Estimated by a model fitted to DFT

Within ML-HSE06, P on Hf's site next to Si on Hf's site in monoclinic HfO2 in P21/c is found to have a binding energy for P_{Hf}⁻³ + Si_{Hf}⁻¹ ⇌ (P_{Hf}-Si_{Hf})⁻⁴ (positive means attraction) of 0.28 eV.
Within surrogate HSE06, the Y_{Al}–Zn_{Al} complex in wurtzite aluminum nitride in #186 is found to have a binding energy for Y_{Al}⁰ + Zn_{Al}⁻¹ ⇌ (Y_{Al}-Zn_{Al})⁻¹ (positive means attraction) of 0.05 eV.